Neural-network predictions:

ML-r2SCAN+rVV10 gives Al7 In1 Se11 in P1, No. 1 a formation energy of -0.94 eV per atom.

ML-r2SCAN+rVV10 gives Ge24 In6 Mo2 Na1 Te34 in Cm, No. 8 a formation energy of -0.10 eV per atom.